Machine-learning estimates for real and hypothetical materials.

With ML-DFT (r2SCAN), we obtain for AlZn on amorphous SiO2 (remark: a learned potential made the glass; this method failed a lab check) an effective work function of 4.00 eV.
Calculations on a-ZrO2 covered by crystalline MoTiN2, interfacial oxygen 4.5 nm⁻² with ML-DFT (r2SCAN) (remark: a learned potential made the glass; this method failed a lab check) yield an effective work function of 5.01 eV.
With ML-DFT (r2SCAN), we obtain for a-HfSiO4 covered by Sb3Ru (remark: a learned potential made the glass; this method failed a lab check) an effective work function of 4.82 eV.
With ML-DFT (r2SCAN), we obtain for a-HfO2 covered by Sc3Re (remark: a learned potential made the glass; this method failed a lab check) an effective work function of 3.32 eV.
With ML-DFT (r2SCAN), we obtain for a-SiO2 covered by Cr3Ba (remark: a learned potential made the glass; this method failed a lab check) an effective work function of 2.91 eV.
With ML-DFT (r2SCAN), we obtain for a-HfO2 covered by Sr3Hf, interfacial oxygen 4.5 nm⁻² (remark: a learned potential made the glass; this method failed a lab check) an effective work function of 3.27 eV.
Calculations on a-Al2O3 covered by crystalline Zr3CoC4 with ML-DFT (r2SCAN) (remark: a learned potential made the glass; this method failed a lab check) yield an effective work function of 3.75 eV.
Calculations on a-ZrO2 covered by Pt3La with ML-DFT (r2SCAN) (remark: a learned potential made the glass; this method failed a lab check) yield an effective work function of 4.20 eV.